crystal	symmetry	system	method	remark	E_vac − E_CBM [eV]
double perovskite Sr2SmSbO6	-	(001) facet, from the bulk band edges	ML-DFT-HSE06	4f levels left out	0.25
Be2GeSiP4	#82	(110) facet, from the bulk band edges	ML-DFT-HSE06	-	4.35
Cu2CdSiS4	I-42m	(001) surface, from the bulk band edges	ML-DFT-HSE06	-	3.29
Mn4Al3B3O13	#4	(10-1) facet, from the bulk band edges	ML-DFT-HSE06	-	1.98
Hg2TaS4	#15	(11-1) facet, from the bulk band edges	ML-r²SCAN+rVV10	-	4.69
Fr3Tm2Cu4Br13	#201	(100) facet, from the bulk band edges	ML-DFT-HSE06	4f levels left out	2.33
BaCaZr2O6	#121	(101) facet, from the bulk band edges	ML-DFT-r2SCAN	-	1.77
Ba2MnMo2O8(OH)	#11	(100) facet, from the bulk band edges	ML-r²SCAN+U	-	3.15
Rb2BaCl4	#62	(011) facet, from the bulk band edges	ML-DFT-HSE06	-	0.95
BiGaS3	#62	(103) facet, from the bulk band edges	ML-r²SCAN+rVV10	-	4.50
KAuS5	#72	(100) facet, from the bulk band edges	ML-DFT-r2SCAN	-	3.71
YNbO4 (yttrium orthoniobate)	#15	(110) facet, from the bulk band edges	ML-DFT-r2SCAN	-	1.48